Estimated by a model fitted to DFT

| formula | functional | remark | work per unit area to separate the interface into two free surfaces [J m-2] |
|---|---|---|---|
| P4/nmm SnO(001) on I4/mmm Sr2TiO4(001) | estimated r2SCAN+rVV10 | - | 0.37 |
| LaPb3(110)/TaS2(0001) interface | estimated r2SCAN+rVV10 | - | 1.43 |
| I4/mmm MoSi2(101) on P4/nmm LaOCl(001) | estimated r2SCAN+rVV10 | this method failed a lab check: work of separation | 0.31 |
| AlB2(0001)/RbHoO2(0001) interface | estimated r2SCAN+rVV10 | this method failed a lab check: work of separation | 0.49 |
| ZrSi2(021)/HfRu(111) interface | estimated r2SCAN+rVV10 | - | 4.65 |
| CaMg2N2(0001)/NaO(0001) interface | estimated r2SCAN+rVV10 | - | 0.58 |
| MoB(001)/MgO2H2(0001) interface | estimated r2SCAN+rVV10 | this method failed a lab check: work of separation | 0.41 |
| Pm-3m YZn(111) on Pm-3m RuAl(110) | estimated r2SCAN+rVV10 | - | 3.41 |